1. Co₂LaSi₂ (P4/nmm, No. 129): ML-r²SCAN largest atomic moment 1.0 μB
2. Ba₄Tm₃ (I4/mmm, No. 139): ML-r²SCAN mean sound speed 1.5 km/s